Estimates, from a fitted model

For each compound: ML-estimated band gap energy [eV]; ML-estimated high-frequency dielectric constant
BiSF: 1.73, 7.5
NiV0.06Cr1.94O4: 2.67, 4.9
Ba2ClN0.8P0.2 [R-3m]: 1.58, 4.9
K3YbP0.2V1.8O8: 3.23, 3.1
Na0.94K0.06SbS2: 1.73, 6.8
MgCd0.7Zn0.3Si2As4: 1.86, 9
Cd0.5S0.7Al0.3P0.5: 2.00, 7.2
K0.94Cs0.06Cu3S2: 1.46, 6.7
Cd0.7Hg0.3S: 1.76, 5.9
LiSeO3F: 5.18, 2.4
KLiCdO2: 3.18, 3.5
Nd0.9La0.1VO4: 3.50, 3.9
NiH4C2O6: 3.90, 2.6
Cs1.5Rb0.5S: 3.27, 3.5
hexagonal La3MoCl3O6 [P6_3/m, No. 176]: 3.38, 4.2
monoclinic KAlS2 [C2/c, No. 15]: 4.45, 3.6